Machine-learning estimates, not calculations

- wurtzite GaN [P63mc], vacancy of N next to a vacancy of N: ML-predicted DFT-HSE06 binding energy (positive if they attract) (Fermi level at the valence band's top) -1.73 eV
- monoclinic ZrO2 [P21/c], C on Zr's site next to In on Zr's site: ML-DFT-HSE06 binding energy (positive if they attract) (C_Zr(-4) + In_Zr(-1) → C_Zr–In_Zr(-5)) -0.3 eV